Machine-learning estimates for possibly hypothetical materials (not calculations):

We ran ML-DD-RSH-CAM on the point defect V_K in Cs2KLaTiP2S12 [P2_1/m] (remark: further charges may be stable) and found that its (0/-1) CTL above the VBM is 0.89 eV.

When the point defect C_O in GeO2 [P4_2/mnm] is calculated with ML-PBE0 (remark: further charges may be stable), the (0/-1) CTL above the VBM is 2.53 eV.

When the point defect V_Ge in ordered CuSn0.5Ge0.5S2 [I-4] is calculated with ML-HSE06 (remark: further charges may be stable), the (0/-1) CTL above the VBM is 0.11 eV.

When Ag on Nb's site in Ag3NbO2S2 [Cmm2] is calculated with ML-HSE06 (remark: further charges may be stable), the (0/-1) CTL above the VBM is 0.63 eV.

When the point defect V_O in Zn4OS3 [P-43m] is calculated with ML-HSE06 (remark: further charges may be stable), the (0/-1) CTL above the VBM is 2.56 eV.

When substitutional Mn on the Y site in Al4Y2Sr6O15 [No. 5] is calculated with ML-HSE06 (remark: further charges may be stable), the (0/-1) CTL above the VBM is 2.37 eV.

We ran ML-r2SCAN with HSE06 band edges on Ni on Ga's site in AgCd2GaS4 [Pmn21] (remark: further charges may be stable) and found that its (0/-1) CTL above the VBM is 1.05 eV.

We ran ML-HSE06 on the point defect H_i in monoclinic Bi4Ti3O12 (remark: further charges may be stable) and found that its (0/-1) CTL above the VBM is 3.62 eV.

When the point defect Cd_In in AgCd2InS4 [I-42m] is calculated with ML-r2SCAN+rVV10 with HSE06 band edges (remark: further charges may be stable), the (0/-1) CTL above the VBM is 0.25 eV.

We ran ML-r2SCAN+rVV10 with HSE06 band edges on the point defect V_Dy in Dy2MgS4 [Pbam] (remark: further charges may be stable; 4f levels left out) and found that its (0/-1) CTL above the VBM is 0.69 eV.

We ran ML-HSE06 on the point defect N_S in ZrSnS3 [Pnma] (remark: further charges may be stable) and found that its (0/-1) CTL above the VBM is 0.04 eV.

When the point defect Bi_Pb in PbTe [Fm-3m] is calculated with ML-r2SCAN+rVV10 with HSE06 band edges (remark: further charges may be stable), the (0/-1) CTL above the VBM is 1.09 eV.

When the point defect N_O in Li6NpO6 [R-3m] is calculated with ML-r2SCAN with HSE06 band edges (remark: further charges may be stable), the (0/-1) CTL above the VBM is 2.31 eV.

We ran ML-DD-RSH-CAM on Li on Be's site in Na2BeSiSe4 [I-4] (remark: further charges may be stable) and found that its (0/-1) CTL above the VBM is 0.73 eV.

We ran ML-r2SCAN with HSE06 band edges on the point defect Ca_Hg in wurtzite-stannite Cu2HgSiS4 (remark: further charges may be stable) and found that its (0/-1) CTL above the VBM is 1.89 eV.

We ran ML-HSE06 on the point defect F_S in CuMg2GaS4 [I-42m] (remark: further charges may be stable) and found that its (0/-1) CTL above the VBM is 2.06 eV.